BaMg8Al4 (P4/mmm, No. 123) by ML-DFT (r2SCAN) -> formation energy -0.07 eV/atom
Hf2Ni on N-terminated diamond(110) by ML-r²SCAN with HSE06 band edges (remark: this method failed a lab check) -> electron barrier 2.72 eV
(10-1) ordered ZnI2.5Cl0.5 surface (P21/m, No. 11) by ML-r²SCAN+rVV10 -> ionization potential 6.15 eV
CoSe homobilayer by ML-r²SCAN+rVV10 (remark: this method failed a lab check) -> work of separation 0.380 J/m²
Ti3VAl2N2 (C2/c) by ML-DFT (r2SCAN) -> estimated band gap 0.00 eV
Cs2Ta3ReO12 (P4332) by ML-DFT (r2SCAN) -> hole mass 4.2 m_e
ScAu/AlGaN2(0001) interface by ML-r²SCAN with HSE06 band edges (remark: this method failed a lab check) -> electron barrier 1.63 eV
glassy Al0.67Bi0.19Ta0.14O1.64 by ML-r²SCAN+rVV10 (remark: a learned potential made the glass) -> formation energy -2.85 eV/atom
K2Pb2Te3 (Pnma) by ML-r²SCAN+rVV10 -> formation energy -0.79 eV/atom
Cs3SiCl7 (P4/mbm, No. 127) by ML-DFT (r2SCAN) -> estimated band gap 3.65 eV
Mg2SnO4 (magnesium orthostannate) (Cmc21, No. 36), neutral point defect V_O, O-rich limit by ML-DFT (r2SCAN) -> formation energy 4.72 eV
CoAl(110) on PbF2(110) (fluorite structure) by ML-r²SCAN+rVV10 (remark: this method failed a lab check) -> work of separation 0.78 J/m²